Properties predicted by machine learning for real and hypothetical materials (not first-principles results)

Pb0.5Ca0.5ZrO3/calcium hafnate, strained to Ba0.5Pb0.5TiO3 (001) by an ML model of a dielectric-dependent hybrid+SOC (remark: this method failed a lab check) => CBO (CaHfO3 relative to Ca0.5Pb0.5ZrO3) 0.91 eV
non-crystalline SiTiOxNy (Si:Ti = 79:21, O:N = 41:59) by ML-r2SCAN with HSE06's shift (remark: a learned potential made the glass; this method failed a lab check) => predicted E_Tauc 3.42 eV
Y6Zr19SnS35 (space group P-1) by ML-hybrid DFT (HSE06) => predicted electronic band gap 0.00 eV
Hg2Zn3S5 (space group P61), Cr on S's site, in the growth that favours it most by ML-r2SCAN+rVV10 with HSE06 band edges (remark: further charges may be stable) => formation energy for E_F in the middle of the band gap 3.12 eV